Machine-learning estimates, not calculations

Crystal; Space group; System; Method; Result
BN; F-43m; Al on B's site next to interstitial vanadium (V, which isn't a vacancy); surrogate HSE; pairing energy (positive = bound) for (Al_B-vanadiumᵢ)⁺¹ from Al_B⁰ + vanadiumᵢ⁺¹ 0.42 eV
wurtzite GaN; P63mc; Mn_Ga-Mn_i pair; ML-HSE06; binding energy of the pair in charge state +1 2.15 eV
diamond; -; Cl atom at an interstitial site paired with a Cu_i interstitial; ML-HSE06; binding energy (attraction positive) for Cl_i(-1) + Cu_i(0) → Cl_i–Cu_i(-1) 2.02 eV
4H-SiC; -; Cl_i defect and the Si_C substitutional defect side by side; ML-HSE06; charge-conserving binding energy for Si_C(0) + Cl_i(+1) → Si_C–Cl_i(+1) 0.62 eV
cubic Y2O3; Ia-3; Sn replacing an Y atom beside a Sc_Y substitution; ML-HSE06; binding energy (attraction positive) for Sc_Y(0) + Sn_Y(-2) → Sc_Y–Sn_Y(-2) 0.12 eV
low quartz (SiO2); -; nearest-neighbor pair of a Cu interstitial and Sc substituting for Si; ML-predicted HSE06; pair binding energy (Sc_Si(-1) + Cu_i(-1) → Sc_Si–Cu_i(-2)) -0.11 eV
zinc-blende GaAs; F-43m; nearest-neighbour pair of a single La atom replacing Ga and La at a site normally held by Ga; estimated HSE06; equilibrium binding energy at the valence band's top -0.07 eV
Hf0.5Zr0.5O2 in hafnia's polar orthorhombic form, with Hf and Zr in alternate (001) planes; -; Se substituting for O paired with Te replacing an O atom; ML-predicted HSE06; energy lowering upon pairing, Se_O(+2) + Te_O(+4) → Se_O–Te_O(+6) 0.14 eV
A-type La2O3; -; one As atom in place of a host O atom paired with Sn at a site normally held by La at nearest-neighbour distance; estimated HSE06; binding energy (positive if they attract) (As_O(-1) + Sn_La(+1) → As_O–Sn_La(0)) 1.54 eV
rock-salt MgO; -; Ni at an interstitial site paired with a single Sn atom replacing Mg at nearest-neighbour distance; ML-predicted HSE06; complex binding energy, Sn_Mg(-1) + Ni_i(0) + e⁻ → Sn_Mg–Ni_i(-2) 0.92 eV
ceria (CeO2); -; complex of a single Mo atom replacing Ce and Sn occupying one Ce site at nearest-neighbour separation; surrogate HSE06; binding energy (positive if they attract) (Mo_Ce(0) + Sn_Ce(0) → Mo_Ce–Sn_Ce(0)) 0.17 eV
zinc-blende GaP; -; nearest-neighbour configuration of Se on the P sublattice and Mg substituting for Ga; ML-HSE06; binding energy of the pair in charge state 0 0.67 eV
wurtzite ZnO; -; interstitial Li next to interstitial Mn; ML-HSE06; complex binding energy with E_F at the conduction band's bottom 0.27 eV
bixbyite In2O3; -; one Mn atom in an interstitial position immediately neighbouring substitutional N on the O site; ML-predicted HSE06; neutral binding energy 1.61 eV
silicon; -; one Cl atom in an interstitial position as a nearest neighbour of Ag on the Si sublattice; ML-estimated HSE06; binding energy of the 0 complex 1.28 eV
polar orthorhombic HfO2; -; extra O atom between lattice sites with the Hf-on-O substitution as its nearest neighbour; surrogate HSE06; neutral binding energy 5.23 eV
monoclinic ZrO2; P21/c; Cu in place of one Zr atom next to La at a Zr site; surrogate HSE06; binding energy of the -1 complex 1.17 eV
rutile GeO2; P42/mnm; B_Ge-S_O complex; ML-estimated HSE06; neutral-state association energy 1.82 eV
beta-Si3N4; -; 1NN complex of one Cd atom in place of a host Si atom with Li substituting for Si; estimated HSE06; binding energy of the complex formed via Cd_Si(-1) + Li_Si(-1) → Cd_Si–Li_Si(-2) 0.54 eV
w-AlN; -; Ge on Al's site next to Se on N's site; estimated HSE06; complex binding energy for total charge +2 -0.58 eV
zinc-blende GaSb; F-43m; interstitial F next to interstitial vanadium (V, which isn't a vacancy); ML-HSE06; association energy (isolated defects minus complex) for F_i^-1 + vanadium_i^+1 ⇌ (F_i-vanadium_i)^0 0.57 eV
rutile (TiO2); -; F_O-C_i pair; surrogate HSE06; charge-conserving binding energy for F_O(0) + C_i(-1) → F_O–C_i(-1) 0.34 eV
theta-Al2O3; C2/m; Ga_O-Ta_Al pair; surrogate HSE06; binding energy for Ga_O(-1) + Ta_Al(0) → Ga_O–Ta_Al(-1) 1.35 eV
Ge-I; -; N_i interstitial next to interstitial Na; estimated HSE06; binding energy (positive if they attract) (N_i(0) + Na_i(+1) → N_i–Na_i(+1)) 0.54 eV
β-Ga2O3; -; S atom occupying an O site beside La substituting for Ga; estimated HSE06; binding energy with the Fermi level at the conduction band's bottom -0.24 eV
bulk 2H-MoS2; -; nearest-neighbour pair of the V_Mo defect and Na substituting for Mo; surrogate HSE06; binding energy for Na_Mo(-1) + v_Mo(0) → Na_Mo–v_Mo(-1) 2.46 eV
ZrSiO4; I41/amd; K occupying one Zr site adjacent to interstitial O; ML-HSE06; association energy for K_Zr(+1) + O_i(+1) → K_Zr–O_i(+2) 1.24 eV
orthorhombic Si2N2O; -; W_Si substitution next to an extra, interstitial chromium atom; estimated HSE06; binding energy associated with W_Si(0) + Cr_i(0) → W_Si–Cr_i(0) 1.14 eV